Properties predicted by machine learning for known or invented materials

We ran ML-r²SCAN+rVV10 on a-Zn33As41Te26 (remark: a learned potential made the glass) and found that its Young's modulus E is 37.4 GPa.